Approximate values: calculated results with some random noise added.

The short answer is that the approximate hybrid DFT (HSE06) (0/2−) charge transition level above the VBM for interstitial H next to interstitial H in zinc-blende AlAs (F-43m) (remark: at or just beyond a band edge in HSE06) is about 2.17 eV.
Approximate PBE0 puts the (2+/0) charge transition level above the VBM for an oxygen vacancy defect in beta-Ga2O3 (C2/m) at 3.55 eV.
For a defect pair of a substitutional nitrogen impurity and a substitutional beryllium impurity in diamond (C), we find the approximate hybrid DFT (HSE06) acceptor ionization energy (0/−) to be about 1.23 eV.
In this work, the (3+/+) charge transition level above the VBM for a defect pair of a hydrogen interstitial defect and carbon at the oxygen position in β-Ga2O3 (C2/m) at the approximate DFT (r2SCAN) level is 1.35 eV.
Our approximate hybrid DFT (HSE06) estimate of the (3+/0) charge transition level above the VBM for a defect pair of zirconium at the lanthanum position and nitrogen at the oxygen position in hexagonal La2O3 is about 2.1 eV.
Note that the approximate hybrid DFT (HSE06) (2+/+) charge transition level above the VBM for a defect pair of zinc at the aluminum position and zinc at the aluminum position in α-Al2O3 (R-3c) is about 1.0 eV.
Based on approximate DFT (r2SCAN), the (2−/3−) charge transition level above the VBM for a defect pair of an aluminum vacancy defect and calcium at the aluminum position in wurtzite AlN (remark: Ca_Al–v_Al can rearrange into a lower defect) is estimated at 1.87 eV.
The approximate DFT (r2SCAN) acceptor ionization energy (0/−) for Ca on Hf's site next to Sr on Hf's site in monoclinic HfO2 (P21/c) (remark: the host may rearrange around Ca_Hf–Sr_Hf(0); the host may rearrange around Ca_Hf–Sr_Hf(-1)) is 0.5 eV.
Q: What is the approximate DFT (r2SCAN) (3+/+) charge transition level above the VBM for the gallium self-interstitial in monoclinic Ga2O3? A: 2.2 eV.
When F on O's site next to Mg on Si's site in α-quartz SiO2 (P3221) (remark: the host may rearrange around F_O–Mg_Si(+1)) is treated with approximate DFT (r2SCAN), the (+/0) charge transition level above the VBM is about 0.51 eV.
For calcium at the tin position in rutile SnO2, the approximate DFT (r2SCAN) acceptor ionization energy (0/−) is about -0.08 eV.
The short answer is that the approximate hybrid DFT (HSE06) acceptor ionization energy (0/−) for boron at the silicon position in quartz (SiO2) (P3221) is 1.48 eV.
At the approximate DFT (r2SCAN) level, the (+/3−) charge transition level above the VBM for a vacancy of Ti next to interstitial H in anatase TiO2 (I41/amd) (remark: the host may rearrange around v_Ti–H_i(+1)) is 1.0 eV.
This section concerns La on Hf's site next to N on O's site in HfSiO4 (I41/amd) (remark: La_Hf–N_O(+4) may not be converged; the host may rearrange around La_Hf–N_O(+3); the host may rearrange around La_Hf–N_O(+4)), whose (4+/3+) charge transition level above the VBM in approximate PBE0 is 1.65 eV.
In approximate DFT (r2SCAN), the (−/2−) charge transition level above the VBM associated with Ag on Zn's site next to Na on Zn's site in zinc-blende ZnS (F-43m) is about 1.08 eV.
What does approximate hybrid DFT (HSE06) give for the (+/0) charge transition level above the VBM of a defect pair of a substitutional silicon impurity and a substitutional magnesium impurity in cubic diamond (C)? about 0.56 eV.
Going by approximate PBE0, the (−/2−) charge transition level above the VBM for F on O's site next to Lu on Hf's site in monoclinic HfO2 (P21/c) (remark: at or just beyond a band edge in HSE06) should be 5.84 eV.
Based on approximate DFT (r2SCAN), the (3+/0) charge transition level above the VBM for N on O's site next to Zr on La's site in hexagonal La2O3 (P-3m1) is estimated at about 0.73 eV.
